Surrogate-model predictions

{"compound": "bcc W(110) deposited on tetragonal TaO₂(100)", "method": "ML-estimated r2SCAN+rVV10", "work of separation W_sep [J m-2]": 2.6}
{"compound": "Rh(001) in contact with SnO₂(101)", "method": "ML-estimated r2SCAN+rVV10", "remark": "this method failed a lab check: a work of adhesion's change between two substrates", "work of separation W_sep [J m-2]": 2.36}